Estimated by a model fitted to DFT

Formula & Symmetry & Case & Method & Result \\
\hline
diamond-cubic Ge & - & Bi_Ge-Cl_Ge complex & estimated HSE06 & complex binding energy for total charge -1 1.45 eV \\
m-HfO2 & - & complex of sulfur in place of one oxygen atom and a sodium interstitial & surrogate HSE06 & binding energy (positive if they attract) (S_O(0) + Na_i(0) → S_O–Na_i(0)) 0.34 eV \\
fluorite CaF2 & - & K on Ca's site next to Zn on Ca's site & ML-HSE06 & neutral binding energy 0.87 eV \\
diamond (C) & - & nearest-neighbour pair of Cu at an interstitial site and an extra Cr atom between lattice sites & ML-estimated HSE06 & equilibrium binding energy at the valence band's top -1.21 eV \\
4H-SiC & - & Be_C-H_i pair & surrogate HSE06 & charge-conserving binding energy for Be_C(-2) + H_i(+1) → Be_C–H_i(-1) 2.71 eV \\
wurtzite ZnO & - & Li on Zn's site next to Se on O's site & surrogate HSE06 & binding energy of the complex formed via Li_Zn(-1) + Se_O(+1) → Li_Zn–Se_O(0) 1.17 eV \\
SiGe, ordered as zinc blende (the real alloy is random) & - & one Sb atom in place of a host Si atom next to a single N atom replacing Ge & ML-predicted HSE06 & binding energy (positive if they attract) (between neutral defects) 1.61 eV \\
diamond cubic Si & Fd-3m & one C atom in place of a host Si atom directly beside a single Co atom replacing Si & ML-estimated HSE06 & stabilization energy of the pair in C_Si(0) + Co_Si(+1) → C_Si–Co_Si(+1) 0.37 eV \\
molybdenite (MoS2) & P63/mmc & Sc on Mo's site next to Si on Mo's site & ML-predicted HSE06 & association energy for Sc_Mo(-1) + Si_Mo(-1) → Sc_Mo–Si_Mo(-2) 0.19 eV \\
monoclinic ZrO2 & - & Ag-on-Zr substitution and a single Fe interstitial on neighbouring sites & ML-predicted HSE06 & binding energy evaluated at the conduction band's bottom 0.38 eV \\
wurtzite GaN & - & N on Ga's site next to Nb on Ga's site & estimated HSE06 & stabilization energy of the pair in N_Ga(0) + Nb_Ga(+2) → N_Ga–Nb_Ga(+2) 1.15 eV \\
bixbyite In2O3 & - & vacancy left by a missing O atom next to S on the O sublattice & surrogate HSE06 & neutral complex dissociation energy 0.46 eV \\
rutile TiO2 & - & fluorine replacing an oxygen atom next to oxygen at a titanium site & surrogate HSE06 & binding energy associated with F_O(+1) + O_Ti(+2) → F_O–O_Ti(+3) 0.47 eV \\
fluorite CeO2 & - & P_Ce-Ni_i complex & ML-HSE06 & binding energy of the pair in charge state +1 1.32 eV \\
β-Si3N4 & - & complex of substitutional Be on the Si site and substitutional B on the Si site at nearest-neighbour separation & ML-predicted HSE06 & reaction energy gain for B_Si(0) + Be_Si(-1) → B_Si–Be_Si(-1) 0.79 eV \\
zinc-blende BAs & - & zirconium replacing a boron atom next to interstitial copper & ML-estimated HSE06 & binding energy (positive if they attract) (Fermi level at the conduction band's bottom) 1.05 eV \\